According to ML-r2SCAN+rVV10, ZrSe₃(001) [P2₁/m] on a Ba₄Sb₂O(001) [I4/mmm] substrate (remark: this method failed a lab check) has a work of separation per unit area of 0.58 J/m².

According to ML-r2SCAN+rVV10, I41/a SrZnF4(101) on Fm-3m RbF(100) (remark: this method failed a lab check) has a work of separation per unit area of 0.77 J/m².

According to ML-r2SCAN+rVV10, ScSi(010) [Cmcm] on an In₄Se₃(100) [Pnnm] substrate (remark: this method failed a lab check) has a work of separation per unit area of 1.31 J/m².

According to ML-r2SCAN+rVV10, Mo₃Te₄(011̄2) [R3̄] on a Te₃SeO₈(001) [P1̄] substrate (remark: this method failed a lab check) has a work of separation per unit area of 0.22 J/m².

According to ML-r2SCAN+rVV10, Ca(111) [Fm3̄m] on a Sr₂SnS₄(010) [Ama2] substrate, coincidence cell 2 (remark: this method failed a lab check) has a work of separation per unit area of 2.15 J/m².

According to ML-r2SCAN+rVV10, CuSbS₂(001) [Pnma] on a Na₃AgO₂(110) [Ibam] substrate (remark: this method failed a lab check) has a work of separation per unit area of 1.00 J/m².

According to ML-r2SCAN+rVV10, W₅Si₃(101) [I4/mcm] on a ZnS(110) [F4̄3m] substrate (remark: this method failed a lab check) has a work of separation per unit area of 1.75 J/m².

According to ML-r2SCAN+rVV10, AgInSe₂(110) [I4̄2d] on a SiO₂(001) [P4₁2₁2] substrate (remark: this method failed a lab check) has a work of separation per unit area of 1.25 J/m².

According to ML-r2SCAN+rVV10, Nb₂AlC(0001) [P6₃/mmc] on a Cu₂HgSiTe₄(001) [I4̄2m] substrate (remark: this method failed a lab check) has a work of separation per unit area of 2.78 J/m².

At the ML-r2SCAN+rVV10 level, Bi₂OS₂(001) [P4/nmm] on an IrP₃(100) [Im3̄] substrate (remark: this method failed a lab check) shows a work of separation per unit area of 0.76 J/m².

At the ML-r2SCAN+rVV10 level, IrO₂(110) [P4₂/mnm] on a Pd₇Se₂(001) [P2₁/c] substrate (remark: this method failed a lab check) shows a work of separation per unit area of 1.90 J/m².

According to ML-r2SCAN+rVV10, Mo(111) [Im3̄m] on a WS₂(0001) [P6₃/mmc] substrate (remark: this method failed a lab check) has a work of separation per unit area of 1.32 J/m².

At the ML-r2SCAN+rVV10 level, Ca₄P₂O(001) [I4/mmm] on a Ba₂ZnO₃(001) [C2/c] substrate (remark: this method failed a lab check) shows a work of separation per unit area of 1.03 J/m².

According to ML-r2SCAN+rVV10, ZrIr₃(110) [Pm3̄m] on a Co₂MnSi(110) [Fm3̄m] substrate (remark: this method failed a lab check) has a work of separation per unit area of 5.06 J/m².

At the ML-r2SCAN+rVV10 level, CuAl₂(110) [I4/mcm] on a MoSe₂(0001) [P6₃/mmc] substrate, coincidence cell 2 (remark: this method failed a lab check) shows a work of separation per unit area of 0.51 J/m².

At the ML-r2SCAN+rVV10 level, Na₂Se(111) [Fm3̄m] on a CaMg₂Bi₂(101̄1) [P3̄m1] substrate (remark: this method failed a lab check) shows a work of separation per unit area of 0.56 J/m².